| Crystal | Space group | Functional | Hole eff. mass [m_e] |
|---|---|---|---|
| Ag5ScTe4 | Immm | ML-r2SCAN+rVV10 | 0.29 |